Ca$_4$Rh$_2$In$_5$ (space group F$\bar{4}$3m, cubic) by ML-r2SCAN => ε$_2$ at 633 nm 15.4
Zr$_6$OSe (space group R$\bar{3}$, rhombohedral) by ML-r2SCAN => ε$_2$ at 633 nm 22.9
Ti$_8$V$_2$Fe (space group C2/m, monoclinic) by ML-r2SCAN => ε$_2$ at 633 nm 23.8
Si9Ag5Ge6Au6 (space group I4mm) by ML-r2SCAN => ε$_2$ at 633 nm 22.6